Surrogate-model predictions for known or invented materials

ML-r²SCAN run on Pd₆Al₈Ge (space group R-3, No. 148) finished: R(633 nm) = 51.1 %
ML-r²SCAN run on ZrTiCu₈Ge₄ (space group Imm2, No. 44) finished: R(633 nm) = 55.0 %
ML-r²SCAN run on ScTaN₂ (space group P6₃/mmc, No. 194) finished: R(633 nm) = 49.2 %
ML-r²SCAN run on Mg₃VGa₁₂Co (space group P3, No. 143) finished: R(633 nm) = 68.8 %
ML-r²SCAN run on Ca4Al5 (space group P63/mmc) finished: R(633 nm) = 57.0 %
ML-r²SCAN run on CrNiGe3 (space group Cmmm) finished: R(633 nm) = 52.7 %
ML-r²SCAN run on Zn₅Ga₈AgN₆ (space group P312, No. 149) finished: R(633 nm) = 35.9 %
ML-r²SCAN run on FeIrTe₄ (space group P2₁/c, No. 14) finished: R(633 nm) = 46.5 %
ML-r²SCAN run on TaRh₄In₃ (space group Pmmn, No. 59) finished: R(633 nm) = 51.3 %
ML-r²SCAN run on La8Ga2C3N3 (space group P4/mmm) finished: R(633 nm) = 42.3 %
ML-r²SCAN run on Hf₆NiGa (space group Pm-3, No. 200) finished: R(633 nm) = 66.4 %
ML-r²SCAN run on CaAgAu₂Ga₂ (space group P-3m1, No. 164) finished: R(633 nm) = 68.5 %